Estimated by a model fitted to DFT

| formula | symmetry | system | method | remark | result |
|---|---|---|---|---|---|
| alpha-aluminum(III) oxide | R-3c, rhombohedral | (Fe<sub>i</sub> + N<sub>O</sub>) complex | ML-HSE | shallow levels aren't counted | (4+/3+) CTL above the VBM 0.3 eV |
| monoclinic ordered Hf<sub>0.5</sub>Zr<sub>0.5</sub>O<sub>2</sub> | Pc, monoclinic | (V<sub>Zr</sub> + Ca<sub>Zr</sub>) complex, an ordered alloy | surrogate HSE | shallow levels aren't counted | (0/2-) CTL above the VBM 1.45 eV |
| zinc-blende ZnSe | F-43m, cubic | (N<sub>i</sub> + Ga<sub>Zn</sub>) complex | ML-estimated HSE | shallow levels aren't counted | (2+/+) CTL above the VBM 0.04 eV |
| A-type lanthanum sesquioxide | - | (Zr<sub>La</sub> + As<sub>O</sub>) complex | ML-predicted HSE | shallow levels aren't counted | (0/2-) CTL above the VBM 4.87 eV |
| monoclinic ZrO2 | P21/c | Al on Zr's site next to interstitial Fe | ML-estimated HSE | shallow levels aren't counted | (-/2-) CTL above the VBM 5.2 eV |
| low quartz (silicon(IV) oxide) | - | vanadium in an interstitial position adjacent to Cu in an interstitial position | ML-predicted HSE | shallow levels aren't counted | (3+/2+) CTL above the VBM 2.45 eV |
| monoclinic hafnium(IV) oxide | P2<sub>1</sub>/c, monoclinic | (Ni<sub>i</sub> + Y<sub>Hf</sub>) complex | ML-HSE | shallow levels aren't counted | (2+/+) CTL above the VBM 1.31 eV |
| cubic boron monoarsenide | - | (Na<sub>B</sub> + B<sub>As</sub>) complex | surrogate HSE | shallow levels aren't counted | (-/2-) CTL above the VBM 1.16 eV |
| C-type yttrium sesquioxide | - | (Ge<sub>Y</sub> + B<sub>Y</sub>) complex | ML-HSE | shallow levels aren't counted | (2+/+) CTL above the VBM 0.9 eV |
| diamond cubic Si | Fd-3m | Al on Si's site next to Ga on Si's site | ML-HSE | shallow levels aren't counted | (-/2-) CTL above the VBM 0.85 eV |
| hexagonal gallium mononitride | - | (Cu<sub>i</sub> + In<sub>Ga</sub>) complex | ML-estimated HSE | shallow levels aren't counted | (2+/+) CTL above the VBM 0.59 eV |
| anatase titanium(IV) oxide | I4<sub>1</sub>/amd, tetragonal | (Mn<sub>i</sub> + P<sub>Ti</sub>) complex | ML-predicted HSE | shallow levels aren't counted | (5+/4+) CTL above the VBM 1.6 eV |
| beta-trisilicon tetranitride | P6<sub>3</sub>/m, hexagonal | (O<sub>N</sub> + Ca<sub>Si</sub>) complex | ML-predicted HSE | shallow levels aren't counted | (+/0) CTL above the VBM 0.64 eV |
| wurtzite zinc monoxide | - | (Se<sub>O</sub> + As<sub>Zn</sub>) complex | ML-HSE | shallow levels aren't counted | (2+/+) CTL above the VBM 1.35 eV |
| zinc-blende ZnS | - | (F<sub>S</sub> + Cl<sub>S</sub>) complex | ML-predicted HSE | shallow levels aren't counted | (2+/0) CTL above the VBM 2.24 eV |
| monoclinic gallium sesquioxide | - | (Ga<sub>i</sub> + Lu<sub>Ga</sub>) complex | ML-HSE | shallow levels aren't counted | (3+/+) CTL above the VBM 3.6 eV |
| zinc-blende Si<sub>0.5</sub>Ge<sub>0.5</sub> | - | (Pt<sub>Ge</sub> + P<sub>Ge</sub>) complex, an ordered alloy | ML-HSE | shallow levels aren't counted | (0/-) CTL above the VBM 0.75 eV |
| diamond-cubic germanium | Fd-3m, cubic | (H<sub>i</sub> + O<sub>Ge</sub>) complex | surrogate HSE | shallow levels aren't counted | (+/-) CTL above the VBM 0.53 eV |
| h-BN | P63/mmc | Nb on B's site next to interstitial Co | estimated HSE | shallow levels aren't counted | (3+/2+) CTL above the VBM 0.92 eV |
| 4H-carborundum | P6<sub>3</sub>mc, hexagonal | (Mn<sub>i</sub> + Sb<sub>C</sub>) complex | ML-predicted HSE | shallow levels aren't counted | (3+/2+) CTL above the VBM 0.51 eV |
| w-aluminium nitride | - | (Y<sub>Al</sub> + Se<sub>N</sub>) complex | ML-predicted HSE | shallow levels aren't counted | (0/-) CTL above the VBM 5.55 eV |
| cubic carbon | Fd-3m, cubic | (Li<sub>i</sub> + V<sub>C</sub>) complex | ML-predicted HSE | shallow levels aren't counted | (0/-) CTL above the VBM 2.59 eV |
| bixbyite In2O3 | Ia-3 | interstitial Be next to interstitial H | surrogate HSE | shallow levels aren't counted | (3+/+) CTL above the VBM 2.42 eV |
| wurtzite beryllium monoxide | - | (K<sub>i</sub> + V<sub>Be</sub>) complex | surrogate HSE | shallow levels aren't counted | (+/0) CTL above the VBM 1.13 eV |
| ceria (ceric oxide) | - | (V<sub>Ce</sub> + Ti<sub>Ce</sub>) complex | ML-HSE | shallow levels aren't counted | (-/2-) CTL above the VBM 1.39 eV |
| CuAu-I ordered InGaAs2 | P-4m2 | Hf on In's site next to a vacancy of Ga, an ordered alloy | ML-HSE | shallow levels aren't counted | (-/2-) CTL above the VBM 0.34 eV |
| tetragonal strontium titanium trioxide | - | (H<sub>i</sub> + Cu<sub>i</sub>) complex | surrogate HSE | shallow levels aren't counted | (3+/2+) CTL above the VBM 1.52 eV |
| tetragonal zirconium(IV) silicate | I4<sub>1</sub>/amd, tetragonal | (Ga<sub>Zr</sub> + F<sub>O</sub>) complex | surrogate HSE | shallow levels aren't counted | (+/0) CTL above the VBM 0.32 eV |
| 2H-moly disulfide | P6<sub>3</sub>/mmc, hexagonal | (Ti<sub>Mo</sub> + Ag<sub>Mo</sub>) complex | surrogate HSE | shallow levels aren't counted | (0/-) CTL above the VBM 0.07 eV |
| tetragonal germanium(IV) oxide | - | (Cr<sub>i</sub> + Be<sub>Ge</sub>) complex | ML-predicted HSE | shallow levels aren't counted | (+/0) CTL above the VBM 2.34 eV |
| monoclinic indium gallium zinc oxide | P2/m, monoclinic | (Ge<sub>In</sub> + Ga<sub>O</sub>) complex, an ordered alloy | estimated HSE | shallow levels aren't counted | (4+/2+) CTL above the VBM 1.38 eV |
| bixbyite scandium sesquioxide | - | (Li<sub>Sc</sub> + Ba<sub>Sc</sub>) complex | ML-estimated HSE | shallow levels aren't counted | (-/2-) CTL above the VBM 1.83 eV |